{"compound": "CsTaO2", "space_group": "C2/c", "system": "temperature: 300", "method": "ML-r²SCAN", "isotope-pure κph at T = 300 K, averaged over directions (BTE, r2SCAN) [W m-1 K-1]": 3.5}